Calculated results with some random noise added

Calculations on C on N's site next to Ti on Si's site in β-Si3N4 with approximate HSE06 yield a ε(0/-1) − E_V of 2 eV.
With approximate HSE06, we obtain for P replacing a C atom paired with S replacing a C atom in 4H-SiC a binding energy (Fermi level at the valence band's top) of -1.15 eV.
With approximate HSE06, we obtain for a complex of C at an O site and a Li_i interstitial in monoclinic HfO2 (remark: at or just beyond a band edge in HSE06) a transition level above valence band (-1/-3) of 5.81 eV.
Calculations on the +3 state of Cl_O–V_O pair in LaAlO3 in R-3c (rhombohedral) with approximate r2SCAN (remark: The guest and the vacancy have formal charges of one sign, so they may repel, and be kept together only by the definition) yield a rate-limiting migration barrier (in all three dimensions) of 1.23 eV.
With approximate HSE06, we obtain for the V_O-V_Sn pair in rutile SnO2 (remark: v_O–v_Sn can rearrange into a lower defect; v_Sn can rearrange into a lower defect) a binding energy (positive if they attract) (v_O(+2) + v_Sn(-3) → v_O–v_Sn(-1)) of 3.89 eV.
Calculations on a single F atom replacing O as a nearest neighbour of the V_Y defect in bixbyite Y2O3 with approximate HSE06 (remark: at or just beyond a band edge in HSE06) yield an energy of the -2/-4 transition above the valence band top of 5.87 eV.
Calculations on Se on the As sublattice and a single B atom replacing Ga on neighbouring sites in zinc-blende GaAs with approximate HSE06 yield a binding energy, neutral complex from neutral partners of -0.22 eV.
With approximate r2SCAN, we obtain for interstitial H atoms with charge -1 in zinc-blende ZnS a hopping barrier for long-range diffusion (in all three dimensions) of 1.05 eV.
Calculations on a complex of substitutional Mg on the Hf sublattice and Y substituting for Hf in HfZrO4 in Pc (an ordered alloy) with approximate HSE06 (remark: Mg_Hf–Y_Hf can rearrange into a lower defect; the host may rearrange around Mg_Hf(+1); a lower state of Mg_Hf(+1) may be missing) yield a binding energy of the pair in charge state 0 of 1.08 eV.
Calculations on aluminum on the zirconium site paired with chlorine substituting for oxygen in monoclinic ZrO2 in P21/c with approximate HSE06 yield a pair binding energy for a Fermi level at the conduction band's bottom of 1.24 eV.
Calculations on N on O's site in hexagonal La2O3 with approximate HSE06 yield a (0/-1) level measured from the valence band maximum of 2.3 eV.
With approximate HSE06, we obtain for a C_N substitution paired with nitrogen at an oxygen site in Si2N2O in Cmc21 a stabilization energy of the pair in C_N(0) + N_O(-1) → C_N–N_O(-1) of 0.1 eV.